Predictions of a model fitted to DFT (not first-principles results):

Calculations on MgPd4Ag (space group C2/m) with ML-r²SCAN yield a colour CIELAB (L*) of 81. With ML-r²SCAN, we obtain for BaLa6Ni9Sn17Pd4 (space group P312) a colour CIELAB (L*) of 77. Calculations on Sr2Rh3PtAs4 (space group Pmm2) with ML-r²SCAN yield a colour CIELAB (L*) of 74. With ML-r²SCAN, we obtain for ZnCaMg (space group I4mm) a colour CIELAB (L*) of 89. With ML-r²SCAN, we obtain for Hf2Be2SiNi4Rh (space group C2/m) a colour CIELAB (L*) of 78. Calculations on Sr5Sn4Sb21Se8 (space group P3) with ML-r²SCAN yield a colour CIELAB (L*) of 75. With ML-r²SCAN, we obtain for Mg3Ni2Zn (space group Fd-3m) a colour CIELAB (L*) of 84. Calculations on La5Au2Sn (space group I4/mcm) with ML-r²SCAN yield a colour CIELAB (L*) of 78. With ML-r²SCAN, we obtain for Zr10Sc23In9Se6N16 (space group I-43m) a colour CIELAB (L*) of 73. Calculations on Sr6Cd2TiF (space group Fm-3m) with ML-r2SCAN+rVV10 yield a colour CIELAB (L*) of 77. Calculations on Zr3FeNi (space group C2/m) with ML-r²SCAN yield a colour CIELAB (L*) of 80. Calculations on Mg8Ga2Al (space group Immm) with ML-r²SCAN yield a colour CIELAB (L*) of 91. Calculations on ScPt3S4 (space group Immm) with ML-r²SCAN yield a colour CIELAB (L*) of 70. Calculations on Mg2AlZn2Ag2Sn4 (space group Cmmm) with ML-r²SCAN yield a colour CIELAB (L*) of 89. Calculations on La3Y2Hf15Ga5O5 (space group I-4m2) with ML-r²SCAN yield a colour CIELAB (L*) of 77. Calculations on Ti5Rh (space group P4/mmm) with ML-r²SCAN yield a colour CIELAB (L*) of 78.